1. Ba2Au3Zn(120) (space group No. 44): ML-r²SCAN γ_surf 0.56 J/m^2
2. LaIr3(210) (space group No. 221): ML-r²SCAN workfunction 3.41 eV
3. NiTa2O6 (space group P42/mnm), neutral Ni vacancy, Ni-rich: ML-r2SCAN+U formation energy 5.32 eV
4. Rb3CuO2F2(105) (space group No. 71): ML-r²SCAN γ_surf 0.28 J/m^2